# Estimates from a network trained on simulations for real and hypothetical materials

LiGaSe2 (Pna21) was studied in ML-DD-r²SCANH with spin-orbit coupling, where its predicted band gap equals 3.82 eV. Within ML-r²SCAN, amorphous Si81Mg19 oxynitride with 9% N (remark: a learned potential made the glass) is found to have a formation energy of -2.71 eV/atom. the Cu<sub>3</sub>Au(111)/single-layer SnS<sub>2</sub> junction was studied in ML-r²SCAN+rVV10, where its unrelaxed work of separation equals 1.33 J/m². The (130) surface of Ti3KS (Cmcm) was studied in ML-r²SCAN, where its work function equals 2.90 eV.